## CaCo2GeC(21-31) surface in R3
ML-DFT-r2SCAN results
E_surf: 1.54 J m-2

## TiSiN2F14(11-20) surface in R3m, from the bulk band edges
ML-DFT-HSE06 results
IP: 11.24 eV

## Na5HfAs3(010) surface in P21/c
ML-r2SCAN+rVV10 results
E_surf: 0.52 J m-2

## TaAsTe glass (atomic ratio Ta:As:Te = 10:23:67)
ML-r2SCAN with HSE06's shift results
remark: a learned potential made the glass; this method failed a lab check
predicted Tauc bandgap Eg: 0.73 eV

## Si8C7ONH in P3m1
ML-DFT-r2SCAN results
predicted Eg: 1.66 eV

## PbSnO3/LaAl0.75In0.25O3 on La0.5Bi0.5Ga0.25Sc0.75O3(001)
an ML model of a dielectric-dependent hybrid with spin–orbit coupling results
remark: this method failed a lab check
conduction-band edge of LaAl0.75In0.25O3 above that of PbSnO3: 2.46 eV

## N-terminated diamond(001) covered by VN
ML-DFT-r2SCAN results
interface energy per unit area: 2.28 J m-2

## Si17.8Sr11.5Ti7.8O62.8 glass
ML-DFT-HSE06 results
remark: a learned potential made the glass
predicted bandgap energy with band tails included: 4.65 eV

## TaSb4O8F(210) surface in P4mm
ML-DFT-r2SCAN results
E_surf: 0.33 J m-2

## B2(CN2)3 in R-3c, (11-20) surface, from the bulk band edges
ML-DFT-r2SCAN results
IP: 7.49 eV

## RuPt2 in P4/nmm
ML-DFT-r2SCAN results
shear modulus G: 116 GPa

## GaRe3O12 in R3c
ML-r2SCANh results
electronic dielectric constant: 2.69

## monolayer SnSe on Sn(101)
ML-r2SCAN+rVV10 results
unrelaxed W_sep: 0.54 J m-2

## P4/mmm Ba2Nb5O9(001) on Pnma NdBO3(101)
ML-r2SCAN+rVV10 with HSE06 band edges results
remark: this method failed a lab check; 4f levels left out
n-type Schottky barrier: 2.27 eV

## Cu3Be on amorphous ZrO2 with 4.5 O/nm² between them
ML-DFT-r2SCAN results
remark: a learned potential made the glass
rigid work of separation: 3.76 J m-2

## Al32.2Si5.5Sr1.6O60.8 glass
an ML model of a learned potential results
mass density: 2.91 g/cc